Machine-learning estimates for known or invented materials (not first-principles results):

Task: estimate the ML model of a dielectric-dependent hybrid with spin–orbit coupling result for the interface of β-Al₁.₂₅In₀.₅Ga₀.₂₅O₃ with β-Ga₂O₃, pseudomorphic on β-Al₀.₅In₀.₂₅Ga₁.₂₅O₃(001) (remark: this method failed a lab check).
Answer: VBO (β-Al₁.₂₅In₀.₅Ga₀.₂₅O₃ relative to β-Ga₂O₃) -0.14 eV